According to ML-r2SCAN+rVV10, P63/mmc Ti(0001) on P4/nmm LaCuOSe(101) (remark: this method failed a lab check) has an interface separation energy of 2.38 J m⁻². At the ML-r2SCAN+rVV10 level, Pnma YCuS2(100) on F-43m GaAs(110), fit 2 (remark: this method failed a lab check) shows an interface separation energy of 0.57 J m⁻². At the ML-r2SCAN+rVV10 level, a film of cubic Li(110) on cubic In₂O₃(110) (remark: this method failed a lab check) shows an interface separation energy of 2.99 J m⁻². According to ML-r2SCAN+rVV10, a film of monoclinic Nb₂O₅(100) on cubic NaCl(100) (remark: this method failed a lab check) has an interface separation energy of 0.46 J m⁻². According to ML-r2SCAN+rVV10, a film of W(100) (Im-3m) on cubic GaP(100) (remark: this method failed a lab check) has an interface separation energy of 4.38 J m⁻². According to ML-r2SCAN+rVV10, a film of cubic ThSe(100) on orthorhombic ScGe₂(001) (remark: this method failed a lab check) has an interface separation energy of 1.62 J m⁻². At the ML-r2SCAN+rVV10 level, a film of cubic LiCl(100) on orthorhombic RuGa₂(010) (remark: this method failed a lab check) shows an interface separation energy of 0.36 J m⁻². At the ML-r2SCAN+rVV10 level, a film of cubic PbSe(100) on rhombohedral Bi₂GeTe₄(0001) (remark: this method failed a lab check) shows an interface separation energy of 0.38 J m⁻². According to ML-r2SCAN+rVV10, a film of cubic PrH₂(111) on cubic LiAlSi(110) (remark: this method failed a lab check) has an interface separation energy of 1.39 J m⁻². At the ML-r2SCAN+rVV10 level, a film of hexagonal Ca₅P₃O₁₂F(11-20) on orthorhombic V₃B₄(001) (remark: this method failed a lab check) shows an interface separation energy of 1.39 J m⁻². According to ML-r2SCAN+rVV10, C2/m NbTe2(10-1) on P-4m2 AlInAs2(100) [zincblende (110)] (remark: this method failed a lab check) has an interface separation energy of 0.29 J m⁻². At the ML-r2SCAN+rVV10 level, a film of cubic Al(100) on cubic PdCu₃(111), lattice match 3 (remark: this method failed a lab check) shows an interface separation energy of 3.39 J m⁻².